Machine-learned estimates follow: all values approximate what the named method would give, and none is a calculation or measurement. Some random noise has been added.

As for an extra hydrogen atom between lattice sites at an interface site in the MoAl5 (relaxed from COD 1522874)/Ge(111) stack (remark: an idealized interface), the bulk-to-interface transfer energy (dopant energy at the best interface site minus that in the semiconductor) with surrogate r²SCAN comes out at about -1.00 eV.
For a system consisting of Al on Ga's site next to interstitial Cu in CuAu-I ordered InGaAs2 (P-4m2, an ordered alloy), the surrogate HSE06 binding energy for neutral pair from neutral constituents (energy released on pairing) is about 0.63 eV.
The short answer is that the surrogate r2SCAN+rVV10 impurity-modified work of separation for the Ag(111)/TiN(110) interface with boron at 2/3 monolayer coverage (remark: this method has passed no lab check, and failed one on pairs that react) is about 2.2 J m-2.
Within the surrogate HSE06 approximation, the E_bind (positive = bound) for neutral pair from neutral constituents for the (Ag_i + Mn_i) complex in Si takes the value about 0.4 eV.
For reference, the surrogate HSE06 association energy (neutral defects, energy cost of separating the pair) for N on Ge's site next to Te on Ge's site in diamond-cubic Ge (Fd-3m) is about 2.1 eV.
At the surrogate HSE06 level, the binding energy of the complex (neutral pair from neutral constituents, energy cost of separating the pair) for the P–Bi complex (PO–BiO) in rutile tin(IV) oxide (P4₂/mnm) is about 1.1 eV.
Within surrogate HSE06, the binding energy (positive = bound) for neutral pair from neutral constituents for the Fe_Si–C_Si complex in Si comes to 0.3 eV.
Result for the Al_i defect bound to a dopant-vacancy complex of composition B3V in diamond-cubic Ge (Fd-3m), surrogate HSE06 level, interstitial trapping energy (energy before capture minus energy after, neutral charge states throughout): 5.57 eV.
The value we adopt for the surrogate HSE06 pairing energy (neutral pair from neutral constituents, energy cost of separating the pair) of the $\mathrm{Mn_{La}}$-$\mathrm{Vac_{La}}$ complex in hexagonal La$_{2}$O$_{3}$ is 1.2 eV.
Evaluating the separation energy per unit area (after relaxation, impurity kept on the side that minimizes the energy) for a layer of Tl(0001) on a substrate of MgB2(10-11) with an amount of manganese equivalent to 0.50 ML sandwiched between them (remark: this method has passed no lab check, and failed one on pairs that react) with surrogate r2SCAN+rVV10 gives about 2.0 J m-2.
Within surrogate HSE06, the binding energy (positive if they attract) (between neutral defects) for substitutional yttrium next to tantalum at an interstitial site in diamond cubic Si comes to about 2.27 eV.
